Surrogate-model predictions (not simulated directly).

Calculations on the (110) surface of AuVO4 [Cmcm] (from the bulk band edges) with ML-DFT-HSE06 yield an E_vac − E_VBM of 9.57 eV.
With ML-r2SCAN+D3, we obtain for amorphous Ge35Si7Te45Se13 (remark: a learned potential made the glass) a formation energy E_f of 0.00 eV per atom.
With ML-DFT-r2SCAN, we obtain for the AlSb(110)–Nb₃Ir interface an interface energy E_int of 0.91 J/m^2.
With ML-DFT-r2SCAN, we obtain for GaCuP [F-43m] a shear modulus of elasticity of 20.2 GPa.
Calculations on monoclinic NaLiCaI₄ [C2] with ML-DFT-HSE06 yield an estimated VBM–CBM gap of 4.84 eV.
With ML-r2SCAN+rVV10, we obtain for ZnS(100) [F-43m] covered by Sn(110) [I4₁/amd], fit 2 (remark: this method failed a lab check) an interface separation energy of 0.78 J/m^2.
Calculations on triclinic C₁₆H₁₄N₆O [P-1] with ML-r2SCAN+rVV10 yield a mh* of 8.6 m_0.
Calculations on Ba2SiSe5 [P-1] with ML-r2SCAN+rVV10 yield a mh* of 1.24 m_0.
Calculations on orthorhombic Cs₃HgCl₅ [Pnma] with ML-r2SCAN+rVV10 yield a mh* of 8.9 m_0.
Calculations on trigonal ZnMn₂ [P-3m1] with ML-r2SCAN+rVV10 yield a K0 of 86 GPa.
Calculations on cubic MgBi₂S₄ [Fd-3m] (temperature: 300) with ML-r2SCAN+rVV10 yield a mean κ_lat at 300 K with no phonon–isotope scattering (r2SCAN phonon BTE) of 3.03 W/mK.
With ML-DFT-r2SCAN, we obtain for orthorhombic Mg₂PaNpO₈ [Cmmm] a mh* of 2.01 m_0.
Calculations on Sb on As's site in InAs2Se4I [C2/m] (in the growth that favours it most) with ML-r2SCAN+rVV10 with HSE06 band edges (remark: further charges may be stable) yield a formation energy with the Fermi level at midgap of 0.03 eV.
Calculations on BaMgF4 [P2/m] with ML-DFT-r2SCAN (remark: without LO-TO splitting) yield a highest Γ-point phonon frequency of 516 cm⁻¹.
Calculations on orthorhombic NiGeOSe [Pca2₁] with ML-DFT-r2SCAN yield a mh* of 1.07 m_0.
With ML-r2SCAN+rVV10, we obtain for Pbcn CaB2O4(001) on P3121 BaZnO2(10-10) (remark: this method failed a lab check) an interface separation energy of 1.07 J/m^2.
With ML-DFT-r2SCAN, we obtain for V_Ru[0] in hexagonal MoRu₃ [P-6m2] (ruthenium chemical potential at its upper limit) a ΔEf of 2.55 eV.
Calculations on monoclinic Cs₂Li₂SrBr₆ [C2/m] with ML-DFT-HSE06 yield an estimated VBM–CBM gap of 5.58 eV.
With ML-DFT-r2SCAN, we obtain for amorphous As24Se69Te7 (remark: a learned potential made the glass) an ε(0) of 11.6.
With ML-DFT-r2SCAN, we obtain for V_O[0] in monoclinic In₃Ir₈O₁₇ [C2/m] (oxygen chemical potential at its upper limit) a ΔEf of 2.88 eV.
Calculations on PdCoO₂(01-12) [R-3m] covered by TiIr₃(110) [Pm-3m] with ML-r2SCAN+rVV10 (remark: this method failed a lab check) yield an interface separation energy of 2.92 J/m^2.
With ML-DFT-r2SCAN, we obtain for orthorhombic InSbO₂ [Pmm2] an estimated VBM–CBM gap of 0.00 eV.
Calculations on Sr₂SnS₄(100) [Ama2] covered by ThSe₂(101) [Pnma] with ML-r2SCAN+rVV10 (remark: this method failed a lab check) yield an interface separation energy of 0.59 J/m^2.
Calculations on amorphous Sb62La38 oxide with ML-DFT-r2SCAN (remark: a learned potential made the glass) yield a formation energy E_f of -2.43 eV per atom.